crystal, space group, functional, E [GPa]
FeIr5Zr2, No. 123, ML-DFT-r2SCAN, 337
Hf2ZrIrPd2Al3, No. 38, ML-DFT-r2SCAN, 137
Ir2PdZn9, No. 123, ML-DFT-PBEsol, 141
CaAu2Si2, No. 139, ML-DFT-r2SCAN, 103
ErNiB4, Pbam, ML-DFT-r2SCAN, 377
Sc2FeC2, No. 62, ML-r2SCAN+rVV10, 200
AuScO2, No. 194, ML-DFT-r2SCAN, 122
Sr4FeSi, No. 2, ML-DFT-r2SCAN, 25.6
SrYCuSeS2, No. 63, ML-DFT-r2SCAN, 66
Na5AgGe2Se7, No. 15, ML-DFT-r2SCAN, 30.8
AcCuSb2, No. 44, ML-r2SCAN+rVV10, 88
CrBi2SbS6, No. 14, ML-r2SCAN+rVV10, 64